Machine-learning estimates, not calculations

With surrogate r²SCAN+rVV10, we obtain for a BaAg5(11-21) (P6/mmm)/B6O(01-12) (R-3m) stack (remark: this method failed a lab check: work of separation) a work of separation of 2.39 J/m².

Calculations on a NaYS2(0001) (R-3m)/KNdTe2(0001) (R-3m) stack with surrogate r²SCAN+rVV10 yield a work of separation of 0.83 J/m².

Calculations on an YbPd(111) (Pm-3m)/Co(110) (Fm-3m) stack with surrogate r²SCAN+rVV10 yield a work of separation of 2.71 J/m².

Calculations on a Ti5Al2C3(0001) (R-3m)/FePt(101) (P4/mmm) stack with surrogate r²SCAN+rVV10 yield a work of separation of 4.74 J/m².

Calculations on Pnma Pd3B(010) on P63mc AlN(11-20) with surrogate r²SCAN+rVV10 (remark: this method failed a lab check: work of separation) yield a work of separation of 2.22 J/m².

With surrogate r²SCAN+rVV10, we obtain for a Mo3Si(100) (Pm-3n)/La4Ti3O12(10-14) (R-3) stack (remark: this method failed a lab check: work of separation) a work of separation of 1.46 J/m².

With surrogate r²SCAN+rVV10, we obtain for an YB12(111) (Fm-3m)/MgH2(101) (P42/mnm) stack (remark: this method failed a lab check: work of separation) a work of separation of 2.71 J/m².

Calculations on an As(0001) (R-3m)/TiW(100) (Fd-3m) [bcc (100)] stack with surrogate r²SCAN+rVV10 yield a work of separation of 3.09 J/m².

Calculations on a C(0001) (P63/mmc)/KSnAs(10-10) (P63mc) stack with surrogate r²SCAN+rVV10 (remark: this method failed a lab check: work of separation) yield a work of separation of 0.34 J/m².

Calculations on Fd-3m LaRu2(110) on R3m BaTiO3(11-20) with surrogate r²SCAN+rVV10 (remark: this method failed a lab check: work of separation) yield a work of separation of 1.93 J/m².

Calculations on an Al(110) (Fm-3m)/NbGe2(10-10) (P6222) stack with surrogate r²SCAN+rVV10 yield a work of separation of 2.56 J/m².

With surrogate r²SCAN+rVV10, we obtain for a TaC(100) (Fm-3m)/Bi3Se4(0001) (R-3m) stack a work of separation of 1.27 J/m².

With surrogate r²SCAN+rVV10, we obtain for a Sc5Ge3(0001) (P63/mcm)/Ni2Ge(100) (Pnma) stack a work of separation of 3.23 J/m².

Calculations on a WSe2(0001) (P63/mmc)/BaTiO3(11-20) (R3m) stack with surrogate r²SCAN+rVV10 yield a work of separation of 0.34 J/m².

Calculations on a ScGe(010) (Cmcm)/Sr2SnS4(010) (Ama2) stack with surrogate r²SCAN+rVV10 (remark: this method failed a lab check: work of separation) yield a work of separation of 0.94 J/m².

Calculations on a ZrTe(11-20) (P-6m2)/K2Se3(110) (Cmc21) stack with surrogate r²SCAN+rVV10 (remark: this method failed a lab check: work of separation) yield a work of separation of 1.49 J/m².

Calculations on Fm-3m Rh(100) on Fm-3m NiO(100) with surrogate r²SCAN+rVV10 (remark: this method failed a lab check: work of separation) yield a work of separation of 1.7 J/m².

Calculations on Sr(111) on an Y2Si2O7(111) (thortveitite type) substrate with surrogate r²SCAN+rVV10 (remark: this method failed a lab check: a work of adhesion's change between two substrates) yield a work of separation of 0.94 J/m².

With surrogate r²SCAN+rVV10, we obtain for a GaAs(100) (F-43m)/ZnAl2Se4(100) (I-4) stack a work of separation of 1.25 J/m².

With surrogate r²SCAN+rVV10, we obtain for Fm-3m ThN(100) on Pnma Sr2Si(001) (remark: this method failed a lab check: work of separation) a work of separation of 0.85 J/m².

With surrogate r²SCAN+rVV10, we obtain for a ScRh3(111) (Pm-3m)/Os(10-11) (P63/mmc) stack a work of separation of 5.64 J/m².

Calculations on a TaS3(10-2) (P21/m)/PtSn(10-11) (P63/mmc) stack with surrogate r²SCAN+rVV10 yield a work of separation of 0.89 J/m².

With surrogate r²SCAN+rVV10, we obtain for a CoS2(100) (Pa-3)/Rb2Se3(010) (Cmc21) stack (remark: this method failed a lab check: work of separation) a work of separation of 0.56 J/m².

With surrogate r²SCAN+rVV10, we obtain for Pm-3m HoHg(100) on Fm-3m LaTe(100) a work of separation of 1.48 J/m².